* Ba18Sr2Sc39 (No. 8): ML-r2SCAN estimated band gap 0.00 eV
* Hf5Sc3ZnMo4N12 (No. 216): ML-r2SCAN estimated band gap 0.00 eV